Estimates, from a fitted model

# ML-estimated static dielectric constant; ML-estimated energy gap [electron volts]
Ca0.9F2Mn0.1: 7.5, 8.47
BaP$_{4}$Cl$_{10}$O$_{6}$: 4.85, 6.66
Co2.41Al0.59O4: 10.6, 1.96
Ba0.06Eu0.94TiO3: 86, 1.58
Na$_{2}$Li$_{2}$Ti$_{3}$O$_{8}$: 21.5, 3.68
BeSiAs$_{2}$: 10.6, 1.70
Sr$_{2}$NdAlO$_{5}$ (P2$_{1}$, No. 4): 17.4, 5.67
Nb$_{2}$W$_{2}$O$_{9}$: 28.2, 1.10
ordered Al$_{0.5}$In$_{0.5}$AgO$_{2}$: 9.4, 2.57
Na$_{0.73}$Ag$_{1.27}$MoO$_{4}$: 8.9, 3.32
Sr$_{2}$Mo$_{3}$O$_{8}$: 13.6, 0.93
Ta3Ti4ZnFe3O21: 28.6, 2.22
ScGaBi$_{2}$O$_{6}$: 47.4, 3.01
As$_{0.95}$Sb$_{0.05}$: 32.3, 0.76
Cu$_{0.95}$Mg$_{0.05}$Se$_{2}$O$_{5}$: 7.9, 2.88
Ca$_{3}$Pr$_{2}$Ti$_{2}$Co$_{2}$O$_{13}$: 31.7, 1.80
cesium tetrabromopalladate(II): 4.69, 1.95
Ca4Ta2O9: 15.0, 4.81
Tl$_{0.2}$Cu$_{0.8}$InTe$_{2}$: 14.4, 0.91
Sb$_{2}$TeO$_{6}$: 19.5, 3.40
HgS$_{2}$: 21.7, 1.86
GaCrN$_{3}$: 15.5, 1.81
Ba$_{2}$Ge$_{2}$FeS$_{7}$: 10.0, 2.20
NbZrAlO$_{6}$: 24.0, 4.27
Bi2Se2S (Cmcm): 81, 0.38
Fe$_{1.75}$Ho$_{0.25}$O$_{3}$: 23.8, 2.01
RbZn4F9: 7.3, 7.28
RbYAl$_{6}$Te$_{2}$O$_{15}$: 9.4, 4.64
LiMgO$_{4}$Ta: 13.4, 4.90
LaSbO3: 18.5, 2.99
SrCl2O2: 7.7, 3.56
Ta$_{4}$Ga$_{2}$NiO$_{14}$: 23.4, 3.93